# Machine-learning estimates (not simulated directly)

Li₆Ga₄Ni₂H₁₅Au₃ (Fmmm)
functional: ML-r2SCAN
bulk modulus: 50.5 GPa

intermetallic Cu₃Cd (Pmmn)
functional: ML-r2SCAN
bulk modulus: 126 GPa

Sc5Ni10Bi4P6 (Pnma)
functional: ML-r2SCAN
bulk modulus: 123 GPa

intermetallic SrPtCd (Pnma)
functional: ML-r²SCAN+rVV10
bulk modulus: 71 GPa

Rb₂HfCl₄F₂ (C2/m)
functional: ML-r²SCAN+rVV10
bulk modulus: 18.8 GPa

Ru₆PdPt₆Cu₃Ge₅ (Cm)
functional: ML-r2SCAN
bulk modulus: 223 GPa

intermetallic Co₂GaSn (Fm3̄m)
functional: ML-r2SCAN
bulk modulus: 160 GPa

LiCu₂PS₄ (I4̄2m)
functional: ML-r2SCAN
bulk modulus: 67 GPa

CsDyAs4O12 (C2/c)
functional: ML-r2SCAN
bulk modulus: 49.8 GPa

aluminum hafnium tantalum oxide AlHfTaO₆ (Pbcn)
functional: ML-r2SCAN
bulk modulus: 230 GPa

Li₇TiGe₇Pt₂Rh₁₄ (P1)
functional: ML-r2SCAN
bulk modulus: 176 GPa

barium aluminum sulfide Ba₃Al₁₂S₂₀ (Pm)
functional: ML-r2SCAN
bulk modulus: 35.9 GPa

Ta8Mn4Si21Sn3 (Cmmm)
functional: ML-r2SCAN
bulk modulus: 159 GPa

intermetallic V₃Ni₂Pd₁₂Ru₁₃ (P3m1)
functional: ML-r2SCAN
bulk modulus: 244 GPa

Dy₅SiS₅ (C2/m)
functional: ML-r2SCAN
bulk modulus: 75 GPa

magnesium cadmium bromide MgCdBr₄ (R3̄m)
functional: ML-r²SCAN+rVV10
bulk modulus: 21.6 GPa